ML estimates

With ML-DFT (r2SCAN), we obtain for rhombohedral Gd$_{3}$HgGeS$_{7}$ (space group R$\bar{3}$, no. 148) a lattice vibrational free energy at 200 K of 8.1 meV per atom.
With ML-r2SCAN+rVV10 shifted to the HSE06 gap, we obtain for Ca3PbI8 (space group R-3m) a refractive index for 589 nm light polarised normal to the c axis of 2.19.